{"compound": "Ti2ZnCuNi12", "space_group": "Pmm2", "method": "ML-r2SCAN meta-GGA", "interband ε2 (2 eV)": 30}
{"compound": "tetragonal Fe₂Cu₂NiIrAl₂", "space_group": "No. 115", "method": "ML-r2SCAN meta-GGA", "interband ε2 (2 eV)": 19}
{"compound": "orthorhombic Zn₂Ca₃In₂", "space_group": "No. 63", "method": "ML-r2SCAN meta-GGA", "interband ε2 (2 eV)": 14}
{"compound": "Mn3Te4", "space_group": "P-3m1", "method": "ML-r2SCAN+rVV10", "interband ε2 (2 eV)": 10}
{"compound": "Sr4Ir3Pd2Pt3", "space_group": "I422", "method": "ML-r2SCAN meta-GGA", "interband ε2 (2 eV)": 18}
{"compound": "tetragonal Mn₂Co₃Ir₃", "space_group": "No. 113", "method": "ML-r2SCAN meta-GGA", "interband ε2 (2 eV)": 31}
{"compound": "cubic RhPdCuSn", "space_group": "No. 216", "method": "ML-r2SCAN meta-GGA", "interband ε2 (2 eV)": 13}
{"compound": "Pd2In3Al", "space_group": "P-4m2", "method": "ML-r2SCAN meta-GGA", "interband ε2 (2 eV)": 8}
{"compound": "cubic Li₃Co₂Ge₃", "space_group": "No. 224", "method": "ML-r2SCAN meta-GGA", "interband ε2 (2 eV)": 18}
{"compound": "tetragonal IrPt₃Si₂", "space_group": "No. 122", "method": "ML-r2SCAN meta-GGA", "interband ε2 (2 eV)": 20}
{"compound": "orthorhombic CuMgIn₂S₄", "space_group": "No. 42", "method": "ML-r2SCAN+rVV10", "interband ε2 (2 eV)": 1.2}
{"compound": "rhombohedral Sc₂Au₂Zn₁₅", "space_group": "No. 166", "method": "ML-r2SCAN meta-GGA", "interband ε2 (2 eV)": 19}
{"compound": "hexagonal KMo₂O₅", "space_group": "No. 187", "method": "ML-r2SCAN meta-GGA", "interband ε2 (2 eV)": 0.38}
{"compound": "tetragonal Ca₂Pt₄Ga₃Ge", "space_group": "No. 115", "method": "ML-r2SCAN meta-GGA", "interband ε2 (2 eV)": 16}
{"compound": "tetragonal La₂Ni₃BeSi₄", "space_group": "No. 115", "method": "ML-r2SCAN meta-GGA", "interband ε2 (2 eV)": 13}
{"compound": "hexagonal Zr₆WTe₂", "space_group": "No. 189", "method": "ML-r2SCAN meta-GGA", "interband ε2 (2 eV)": 24}
{"compound": "Y5Cu", "space_group": "Imma", "method": "ML-r2SCAN meta-GGA", "interband ε2 (2 eV)": 16}
{"compound": "rhombohedral NiSrCuGa", "space_group": "No. 160", "method": "ML-r2SCAN+rVV10", "interband ε2 (2 eV)": 9}
{"compound": "Zr4RhSi", "space_group": "P4/mcc", "method": "ML-r2SCAN meta-GGA", "interband ε2 (2 eV)": 20}
{"compound": "hexagonal Y₄CuC₂S", "space_group": "No. 187", "method": "ML-r2SCAN meta-GGA", "interband ε2 (2 eV)": 15}
{"compound": "tetragonal La₅BSe₄", "space_group": "No. 87", "method": "ML-r2SCAN meta-GGA", "interband ε2 (2 eV)": 5.0}
{"compound": "orthorhombic Sc₄Co₂Zn₅", "space_group": "No. 47", "method": "ML-r2SCAN meta-GGA", "interband ε2 (2 eV)": 18}
{"compound": "hexagonal LaNiPt", "space_group": "No. 187", "method": "ML-r2SCAN meta-GGA", "interband ε2 (2 eV)": 24}
{"compound": "ScMgPt2Sn2", "space_group": "P-3m1", "method": "ML-r2SCAN meta-GGA", "interband ε2 (2 eV)": 13}